ML estimates:

Cd₅TeS₄ in I4̄m2, #119, point defect Cr_Cd; ML-HSE06 hybrid DFT (remark: further charges may be stable); (+1/0) defect level below the bottom of the conduction band: 1.16 eV
Zn₃HgO₄ in Pmn2₁, #31; ML-r2SCAN, of the electrons alone, at long wavelengths; linear birefringence: 0.040